Estimated by a model fitted to DFT

crystal  symmetry  case  functional  remark  result
rutile GeO₂  -  C_{Ge}-N_{O}  ML-HSE06  shallow levels aren't counted  (0/3+) level relative to the valence band maximum 1.14 eV
beta-Ga2O3  C2/m  C on O's site next to P on Ga's site  ML-estimated HSE06  shallow levels aren't counted  (2+/6+) level relative to the valence band maximum 1.75 eV
Si  -  Feᵢ-Nᵢ  ML-HSE06  shallow levels aren't counted  (0/+) level relative to the valence band maximum 0.55 eV
monoclinic HfO₂  -  K_{Hf}-S_{O}  estimated HSE06  shallow levels aren't counted  (3−/−) level relative to the valence band maximum 3.02 eV
monoclinic O₂Zr  #14  Al_{Zr}-Ba_{Zr}  estimated HSE06  shallow levels aren't counted  (−/0) level relative to the valence band maximum 0.91 eV
cubic CaF₂  -  C_{Ca}-Fᵢ  ML-predicted HSE06  shallow levels aren't counted  (+/2+) level relative to the valence band maximum 1.07 eV
A-La₂O₃  -  Na_{La}-Si_{La}  ML-HSE06  shallow levels aren't counted  (−/+) level relative to the valence band maximum 1.16 eV
4H-CSi  #186  Bi_{Si}-Ti_{Si}  ML-HSE06  shallow levels aren't counted  (−/+) level relative to the valence band maximum 2.33 eV